Values estimated by a neural network for real and hypothetical materials (not calculations)

| compound | symmetry | system | theory | occupied surface-state energy referenced to the valence band top [eV] |
|---|---|---|---|---|
| (010)-oriented orthorhombic In(SeH)Se surface | Pna2₁ | - | ML-r2SCAN meta-GGA | 0.210 |
| (01-1)-oriented triclinic Ni₃Fe₄(NO₄)₆ surface | P-1 | - | ML-r²SCAN+U | 0.248 |
| (001)-oriented monoclinic Sc₃O₅ surface | C2/m | - | ML-r2SCAN meta-GGA | 0.235 |
| TiSiO4 | P-1 | (103) surface | ML-r2SCAN meta-GGA | 0.64 |
| TlLaO3 | P63/mmc | (10-11) surface | ML-r2SCAN meta-GGA | 0.261 |
| (110)-oriented triclinic Al₂RuO₅ surface | P-1 | - | ML-r2SCAN meta-GGA | 0.194 |
| (110)-oriented cubic potassium monoxide surface | Fm-3m | - | ML-r²SCAN+rVV10 | 0.208 |
| (110)-oriented tetragonal Y₃Si₆N₁₁ surface | P4bm | - | ML-r2SCAN meta-GGA | 0.308 |
| (013)-oriented orthorhombic La₃CuO₂S₃ surface | Pnma | - | ML-r2SCAN meta-GGA | 0.240 |
| (110)-oriented tetragonal ordered Ga₀.₅In₀.₅P surface | I-42d | - | ML-r2SCAN meta-GGA | 0.185 |
| (100)-oriented orthorhombic MgZr₂O₅ surface | Cmcm | - | ML-r2SCAN meta-GGA | 0.537 |
| (001)-oriented orthorhombic SrCr₂O₄ surface | Pnma | - | ML-r2SCAN meta-GGA | 0.94 |
| (110)-oriented orthorhombic Mg₃CaO₄ surface | Pmn2₁ | - | ML-r2SCAN meta-GGA | 0.279 |
| SrZnO2 | Cmcm | (010) surface | ML-r2SCAN meta-GGA | 0.545 |
| (110)-oriented orthorhombic ordered CaSn₀.₅Ge₀.₅N₂ surface | Pmn2₁ | - | ML-r2SCAN meta-GGA | 0.188 |
| (100)-oriented triclinic sodium orthotitanate surface | P-1 | - | ML-r2SCAN meta-GGA | 0.240 |
| (311)-oriented monoclinic Sr₂VN₃ surface | C2/c | - | ML-r2SCAN meta-GGA | 0.172 |
| (01-11)-oriented trigonal praseodymium oxysulphide surface | P-3m1 | - | ML-r2SCAN meta-GGA | 0.230 |
| (101)-oriented monoclinic BaZnSnSe₄ surface | Cc | - | ML-r2SCAN meta-GGA | 0.279 |
| (11-20)-oriented hexagonal GdNb₁₀MoO₁₉ surface | P6₃ | - | ML-r2SCAN meta-GGA | 0.237 |
| (110)-oriented cubic Y₄Al₅Cu₃O₁₅ surface | Ia-3d | - | ML-r2SCAN meta-GGA | 0.405 |
| (001)-oriented monoclinic lithium rubidium molybdate surface | Cc | - | ML-r2SCAN meta-GGA | 0.245 |
| KAsO3 | P212121 | (111) surface | ML-r2SCAN meta-GGA | 0.504 |
| (101)-oriented monoclinic C₆H₃Na₂N₃O₇ surface | P2₁ | - | ML-r²SCAN+rVV10 | 0.209 |
| (100)-oriented monoclinic Ba₂Ga₂SnO₇ surface | P2₁ | - | ML-r2SCAN meta-GGA | 0.148 |
| (001)-oriented monoclinic BaZnCrF₇ surface | P2/c | - | ML-r²SCAN+U | 0.280 |
| (001)-oriented monoclinic NiIrCl₅ surface | C2/m | - | ML-r²SCAN+rVV10 | 0.174 |
| (001)-oriented monoclinic MnTiVSe₂S₂ surface | Cm | - | ML-r2SCAN meta-GGA | 0.175 |
| (100)-oriented tetragonal yttrium vanadate surface | I4₁/amd | - | ML-r2SCAN meta-GGA | 0.373 |
| (01-12)-oriented rhombohedral Sr₃In₄O₉ surface | R32 | - | ML-r2SCAN meta-GGA | 0.261 |
| (100)-oriented orthorhombic SrLa₂O₄ surface | Pnma | - | ML-r2SCAN meta-GGA | 0.178 |
| RbMnBr3 | P63/mmc | (11-20) surface | ML-r²SCAN+U+rVV10 | 0.292 |